Estimates, from a fitted model

For each compound: ML-estimated enthalpy of formation ΔH_f [eV/atom]; ML-estimated atomic volume Ω [Å³]; ML-estimated highest phonon frequency ω_max [cm-1]
Ni2SO5 is -1.45, 10.9, 1200
As8Ca5 (C2/m) is -0.93, 25, 280
Eu2Sn2S7 (Fd-3m) is -1.26, 23, 350
Mn5.9Fe0.1N5.4 is -0.42, 9.4, 550
Ir1.85Rh0.15Sb is -0.14, 16.6, 240
CaTm2O4 is -3.75, 13.5, 650
FeHCl (P4/nmm) is -0.63, 14.6, 1500
Cs2Ti0.06Sn0.94I6 is -1.06, 44, 180
Cu3W is 0.19, 12.8, 270
NaBrO2Cl2 is -0.67, 21, 760
Y7BP2O17 is -3.61, 12.6, 1200
K2SiCl6 is -1.83, 26, 470
Rh7Pd is 0.00, 13.9, 250
NdAl0.92Fe0.08O2.985 is -3.60, 10.7, 750
Cs1.8K0.2Te is -1.25, 51, 100
CrSO4H is -1.62, 11.3, 2000
RbCo3Ni3BF16 is -2.49, 12.5, 790
SiMnNi2 (Fm-3m) is -0.44, 11.6, 300
ErSeI is -1.89, 34, 200
Li15Ge4 (I-43d) is -0.34, 16.0, 420
ScI3 is -1.40, 38, 250
SrTeS4 (P2/c) is -0.81, 26, 400
LaO is -3.13, 17.1, 300
Ti17Si4 is -0.42, 16.3, 360
Bi2Te2.3S0.7 is -0.20, 32, 180
Cs3Cu2O6 is -1.01, 21, 810
GePdRu2 is -0.22, 13.9, 250
Ti(SO4)2 is -1.90, 12.1, 1300
Na3.4Ag0.6B2O5 is -2.17, 12.0, 1300
HMo2Ti is -0.20, 12.5, 940
Ni3N2 is 0.03, 9.2, 630
V2SnS6 (Pbca) is -0.76, 19.6, 410